Zn0.25Mg0.75S0.1875Se0.8125/Zn0.5Mg0.5S0.875Se0.125 on InP(001)
functional: ML-HSE06+SOC
remark: this method failed a lab check
valence band offset Ev(Zn0.25Mg0.75S0.1875Se0.8125) − Ev(Zn0.5Mg0.5S0.875Se0.125): -0.01 eV

AlxGa1−xN (x = 0.5)/In0.3125Al0.5Ga0.1875N heterojunction, pseudomorphic on GaN(10−10)
functional: ML-HSE06+SOC
remark: this method failed a lab check
valence band offset Ev(Al0.5Ga0.5N) − Ev(In0.3125Al0.5Ga0.1875N): -0.31 eV

In0.8125Al0.125Ga0.0625As/Al0.75Ga0.25As0.25Sb0.75 heterojunction, pseudomorphic on InP(001)
functional: ML-HSE06+SOC
remark: this method failed a lab check
valence band offset Ev(In0.8125Al0.125Ga0.0625As) − Ev(Al0.75Ga0.25As0.25Sb0.75): -0.34 eV

ZnS0.6875Te0.3125/AlAs on GaAs0.75P0.25(110)
functional: ML-HSE06+SOC
remark: this method failed a lab check
valence band offset Ev(ZnS0.6875Te0.3125) − Ev(AlAs): -0.23 eV

InxAl1−xP (x = 0.0625)/Al0.6875Ga0.3125As0.375Sb0.625 heterojunction, pseudomorphic on GaAs(001)
functional: ML-HSE06+SOC
remark: this method failed a lab check
valence band offset Ev(In0.0625Al0.9375P) − Ev(Al0.6875Ga0.3125As0.375Sb0.625): -1.40 eV

AlAs0.75Sb0.25/MgSe on InP(110)
functional: ML-HSE06+SOC
remark: this method failed a lab check
valence band offset Ev(AlAs0.75Sb0.25) − Ev(MgSe): 2.02 eV

AlxGa1−xAs (x = 0.6875)/Si heterojunction, pseudomorphic on Al0.9375Ga0.0625P(110)
functional: ML-HSE06+SOC
remark: this method failed a lab check
valence band offset Ev(Al0.6875Ga0.3125As) − Ev(Si): 0.06 eV

Hg0.125Cd0.875S0.25Se0.75/Zn0.0625Cd0.9375Se on InP(110)
functional: ML-HSE06+SOC
remark: this method failed a lab check
valence band offset Ev(Hg0.125Cd0.875S0.25Se0.75) − Ev(Zn0.0625Cd0.9375Se): -0.04 eV

Ge1−xSnx (x = 0.125)/GaAs1−xSbx (x = 0.125) heterojunction, pseudomorphic on In0.5625Ga0.4375P(110)
functional: ML-HSE06+SOC
remark: this method failed a lab check
valence band offset Ev(Ge0.875Sn0.125) − Ev(GaAs0.875Sb0.125): 0.62 eV

In0.25Ga0.75As0.3125Sb0.6875/InAs1−xPx (x = 0.375) heterojunction, pseudomorphic on InP(001)
functional: ML-HSE06+SOC
remark: this method failed a lab check
valence band offset Ev(In0.25Ga0.75As0.3125Sb0.6875) − Ev(InAs0.625P0.375): 0.73 eV

Ge/HgxZn1−xS (x = 0.3125) heterojunction, pseudomorphic on GaAs(001)
functional: ML-HSE06+SOC
remark: this method failed a lab check
valence band offset Ev(Ge) − Ev(Hg0.3125Zn0.6875S): 1.56 eV

InxGa1−xAs (x = 0.5)/InxGa1−xSb (x = 0.1875) heterojunction, pseudomorphic on InP(001)
functional: ML-HSE06+SOC
remark: this method failed a lab check
valence band offset Ev(In0.5Ga0.5As) − Ev(In0.1875Ga0.8125Sb): -0.91 eV